At the ML-DFT (r2SCAN) level, the HfO<sub>2</sub>–crystalline Ti<sub>3</sub>Mo interface (remark: a learned potential made the glass; this method failed a lab check) shows an effective work function (EWF) of 3.6 eV. According to ML-DFT (r2SCAN), crystalline AlCr on amorphous ZrO2 (remark: a learned potential made the glass; this method failed a lab check) has an effective work function (EWF) of 3.7 eV. At the ML-DFT (r2SCAN) level, the HfO<sub>2</sub>–CoV interface (remark: a learned potential made the glass; this method failed a lab check) shows an effective work function (EWF) of 4.0 eV. According to ML-DFT (r2SCAN), crystalline Hf3Mo on amorphous Al2O3 (remark: a learned potential made the glass; this method failed a lab check) has an effective work function (EWF) of 3.6 eV.